Machine-learning estimates, not calculations

When zinc-blende BeTe(111)B/fluorite CaF2(111) is calculated with ML-estimated r2SCAN+rVV10, the work of separation W_sep is 0.61 J/m2.
We ran ML-estimated r2SCAN+rVV10 on monoclinic ZnWO4(111)/monoclinic LuNbO4(110) and found that its work of separation W_sep is 1.08 J/m2.
We ran ML-estimated r2SCAN+rVV10 on hexagonal Ni3N(10-11)/cubic ScPt3(100) and found that its work of separation W_sep is 4.08 J/m2.
When Fm-3m PmPo(100) on P21/c Ag2SiS3(001) is calculated with ML-estimated r2SCAN+rVV10 (remark: this method failed a lab check: work of separation), the work of separation W_sep is 1.2 J/m2.
When cubic LaRh2(111)/monoclinic MoO2(100) is calculated with ML-estimated r2SCAN+rVV10, the work of separation W_sep is 2.06 J/m2.
When fcc Cu(111)/tetragonal BaTiO3(110) is calculated with ML-estimated r2SCAN+rVV10 (remark: this method failed a lab check: work of separation), the work of separation W_sep is 1.02 J/m2.
We ran ML-estimated r2SCAN+rVV10 on Fm-3m LiBr(110) on P42/mnm MgF2(110) and found that its work of separation W_sep is 0.48 J/m2.
We ran ML-estimated r2SCAN+rVV10 on Pbcn W2C(010) on Pnnm FeAs2(010) (remark: this method failed a lab check: work of separation) and found that its work of separation W_sep is 2.98 J/m2.